* CuZn(110) on a ZnF$_{2}$(110) substrate: ML-r2SCAN+rVV10 with HSE06 band edges electron barrier 1.33 eV
* triclinic C$_{12}$H$_{24}$CdN$_{10}$O$_{10}$ [P-1]: ML-r2SCAN+rVV10 electron effective mass 10.8 m_e
* monoclinic AgBiSe$_{3}$Sn [P2$_{1}$/m]: ML-r2SCAN+rVV10 hole mass 0.59 m_e
* rhombohedral Cd$_{2}$Cl$_{6}$Ru [R-3], H$_{\mathrm{i}}$: an ML model of the study of a defect (r2SCAN+rVV10, against HSE06's band edges) (remark: further charges may be stable) defect's formation energy in mid-gap, under the growth that favours it 1.95 eV
* tetragonal NiSc$_{3}$Se$_{3}$Sn [I-4]: ML-r2SCAN+rVV10 shear modulus 39.7 GPa
* DySm3Ga4O12 [Pm]: ML-r2SCAN formation energy -3.00 eV/atom
* amorphous Ni$_{64}$Y$_{18}$P$_{18}$ alloy: ML-r2SCAN (remark: a learned potential made the glass) formation energy -0.56 eV/atom
* Engel's salt (KMgH$_{9}$C$_{2}$O$_{10}$): ML-r2SCAN hole mass 18.3 m_e
* trigonal Cd$_{2}$CsMgPrS$_{5}$ [P3m1], cesium diffusion via vacancies, ion charge: 2, path: the easiest: ML-HSE06 on a learned potential's paths migration barrier 0.88 eV
* hexagonal SrZr (11-24) [P6$_{3}$/mmc]: ML-r2SCAN work function 2.69 eV
* a-Ge$_{15}$Te$_{32}$Se$_{6}$S$_{47}$: ML-r2SCAN+rVV10 (remark: a learned potential made the glass) density 3.91 g/cm³
* rhombohedral BaO$_{4}$Pb$_{3}$ [R-3m]: ML-r2SCAN formation energy -1.59 eV/atom
* triclinic Fe$_{9}$Pd$_{3}$Pt (110) [P1]: ML-r2SCAN surface energy 2.01 J/m2
* tetragonal LiNa$_{2}$Se$_{4}$Ta [P-42m]: ML-r2SCAN+rVV10 electron effective mass 1.85 m_e
* amorphous 92SiO$_{2}$·8BaO: ML-r2SCAN+rVV10 (remark: a learned potential made the glass) density 2.55 g/cm³
* tetragonal Ag$_{2}$Al$_{2}$Y [P4/nmm]: ML-r2SCAN formation energy -0.34 eV/atom